Output of a DFT surrogate for real and hypothetical materials.

Task: estimate the ML-r2SCAN shifted to the HSE06 gap result for Ba2Pd3S8 (space group R-3m).
Answer: direct absorption onset at α = 1 μm⁻¹ 1.61 eV

Q: What does ML-r²SCAN give for tetragonal Sr3Mg2AlGe3 (space group P-4m2)?
A: The reflectance trough wavelength is 557 nm.

Q: What does ML-r²SCAN give for orthorhombic YRhGa (space group Cmcm)?
A: The elastic constant C12 is 83 GPa.

Task: estimate the ML-r²SCAN result for monoclinic InHTe (space group C2/m).
Answer: high-frequency polarizability α∞ 14.1 Å³ per formula unit